Properties predicted by machine learning for real and hypothetical materials (not calculations).

[an ML model of a dielectric-dependent hybrid with spin–orbit coupling] KNbO3/KNb0.75Sb0.25O3, strained to SrTiO3 (001) (remark: this method failed a lab check): CBO (KNb0.75Sb0.25O3 − KNbO3) = 0.13 eV